## CuGeSe₂ (space group R3m, #160)
ML-r2SCAN meta-GGA results
zero point energy: 25.0 meV/atom

## Ni9Cu2Au (space group P4/mmm)
ML-r2SCAN meta-GGA results
zero point energy: 35.7 meV/atom

## Mg₃P₂ (space group R-3c, #167)
ML-r2SCAN meta-GGA results
zero point energy: 45.1 meV/atom

## Be₃(PO₄)F₃ (space group R3, #146)
ML-r2SCAN meta-GGA results
zero point energy: 104 meV/atom

## CrPSeS₃ (space group C2/m, #12)
ML-r2SCAN+rVV10 results
zero point energy: 48.4 meV/atom

## Sr₂MgBN₃ (space group P4/mmm, #123)
ML-r2SCAN meta-GGA results
zero point energy: 71.7 meV/atom

## FrAuCl₄ (space group P2₁/c, #14)
ML-r2SCAN+rVV10 results
zero point energy: 26.9 meV/atom

## NaTiO(PO₄) (space group Pnma, #62)
ML-r2SCAN meta-GGA results
zero point energy: 85 meV/atom

## NiSO₄ (space group Imma, #74)
ML-r2SCAN+U results
zero point energy: 94 meV/atom

## La₇Zn₃ (space group P6₃mc, #186)
ML-r2SCAN meta-GGA results
zero point energy: 14.7 meV/atom

## BaPrSmO4 (space group P-1)
ML-r2SCAN meta-GGA results
zero point energy: 45.9 meV/atom

## SrY2Co2Pt (space group Fdd2)
ML-r2SCAN meta-GGA results
zero point energy: 23.5 meV/atom

## Cs2ReTe2Au2 (space group P63/mmc)
ML-r2SCAN+rVV10 results
zero point energy: 15.9 meV/atom

## BaSO4 (space group P-43m)
ML-r2SCAN meta-GGA results
zero point energy: 85 meV/atom

## DyMoO4Br (space group C2/m)
ML-r2SCAN meta-GGA results
zero point energy: 59.9 meV/atom

## Cr₂AsPS₈ (space group C2/c, #15)
ML-r2SCAN+rVV10 results
zero point energy: 48.1 meV/atom

## ordered W₀.₂₅Mo₀.₇₅Se₀.₅S₁.₅ (space group P-6m2, #187)
ML-r2SCAN+rVV10 results
zero point energy: 50.0 meV/atom

## ordered ZnGe₀.₅Si₀.₅P₂ (space group I-4, #82)
ML-r2SCAN meta-GGA results
zero point energy: 49.5 meV/atom

## Sr₂LaYAg₂Te₂Se₄ (space group P-1, #2)
ML-r2SCAN meta-GGA results
zero point energy: 20.0 meV/atom

## LiInF₄ (space group Pbcn, #60)
ML-r2SCAN meta-GGA results
zero point energy: 54.0 meV/atom

## MgAlPO (space group P4/mcc, #124)
ML-r2SCAN+U results
zero point energy: 60.6 meV/atom

## Cu₃NbTe₂Se₂ (space group Cmm2, #35)
ML-r2SCAN+rVV10 results
zero point energy: 27.7 meV/atom

## KMgRhF₆ (space group P-31c, #163)
ML-r2SCAN meta-GGA results
zero point energy: 53.5 meV/atom

## La6ScBSe6S6 (space group P21/m)
ML-r2SCAN+rVV10 results
zero point energy: 33.8 meV/atom

## AgCrIrS₄ (space group P2/m, #10)
ML-r2SCAN meta-GGA results
zero point energy: 43.0 meV/atom

## Na₂CdTeS (space group P3m1, #156)
ML-r2SCAN+rVV10 results
zero point energy: 25.4 meV/atom

## Cs₂RbH₃ (space group Ima2, #46)
ML-r2SCAN+rVV10 results
zero point energy: 56.0 meV/atom

## Zr(CO₃)₂ (space group Pa-3, #205)
ML-r2SCAN meta-GGA results
zero point energy: 110 meV/atom

## Y₂Zr₃Ge₄ (space group Pnma, #62)
ML-r2SCAN meta-GGA results
zero point energy: 29.7 meV/atom

## BaDy₂PtO₅ (space group P4/mbm, #127)
ML-r2SCAN meta-GGA results
zero point energy: 51.5 meV/atom

## La7Ga3 (space group P63mc)
ML-r2SCAN meta-GGA results
zero point energy: 15.1 meV/atom

## CeCoSi₃ (space group I4mm, #107)
ML-r2SCAN meta-GGA results
zero point energy: 43.0 meV/atom